Machine-learning estimates, not calculations

Within surrogate r2SCAN+rVV10, P63/mmc Li3As(0001) on Cmcm Gd3NbO7(100) is found to have a separation work of 1.54 J m⁻². Within surrogate r2SCAN+rVV10, HfB$_{12}$(110) on top of TiW(110) [bcc (110)] is found to have a separation work of 5.93 J m⁻².